* Ba1 Br6 Fe1 Rb1 V1 in P63mc: ML-r2SCAN+U+rVV10 effective hole mass 11.4 m0
* Al0.6875Ga0.3125As/AlAs0.8125Sb0.1875 on AlP0.4375Sb0.5625(001): ML-HSE06 + SOC (remark: this method failed a lab check) VBO (Al0.6875Ga0.3125As − AlAs0.8125Sb0.1875) 0.01 eV
* Cd2 O3 Sr1 in C2/m: ML-HSEsol predicted E_g 2.24 eV
* junction between In0.1875Al0.0625Ga0.75As and indium arsenide grown on GaAs(001): ML-HSE06 + SOC (remark: this method failed a lab check) CBO (InAs − In0.1875Al0.0625Ga0.75As) -0.47 eV